Estimates, from a fitted model

For each compound: ML-estimated phononic thermal conductivity [W m⁻¹ K⁻¹]; ML-estimated thermal conductivity [W m⁻¹ K⁻¹]; ML-estimated melting point T_m [K]
Pb0.995Al0.005S, 1.99, 2.20, 1373
NbFeTe5 (Cmcm, orthorhombic), 2.83, 4.24, 1105
Ca5Al2P6, 2.53, 2.36, 1663
Mg1.07Ga1.93Fe0.01O4, 20.2, 11.4, 2119
Cu0.9Ag0.1SbTe2, 0.97, 1.12, 767
NaEuSi, 1.63, 1.85, 1167
NaCoAs, 4.25, 6.8, 1120
FeTaIn, 5.6, 6.3, 1578
Sr0.94Fe4As0.7248P11.3552, 8.9, 7.5, 1471
PrTe6Tl9, 0.401, 0.423, 973
KSbCo, 2.77, 4.39, 1011
DyO2Tl (R-3m, rhombohedral), 2.59, 1.86, 1704
Pt0.995Rh0.005Bi2 (Pa-3, cubic), 2.65, 18.0, 1064